Estimated by a model fitted to DFT

{"formula": "NiSi2", "sg": "Fm-3m", "case": "Na–vacancy pair moving on the Ni sublattice, fluorite-type", "xc": "estimated r²SCAN", "migration barrier [eV]": 3.55}
{"formula": "Al2O3", "sg": "R-3c", "case": "Ag–vacancy pair moving on the Al sublattice, corundum, -5 charge state", "xc": "ML-estimated HSE", "migration barrier [eV]": 2.29}
{"formula": "CaF2", "sg": "Fm-3m", "case": "Se–vacancy pair moving on the F sublattice, fluorite-type, neutral", "xc": "ML-r²SCAN", "migration barrier [eV]": 2.34}
{"formula": "AlLaO3", "sg": "R-3c", "case": "diffusion of interstitial Co, rhombohedral, +3 charge state", "xc": "estimated HSE", "migration barrier [eV]": 2.82}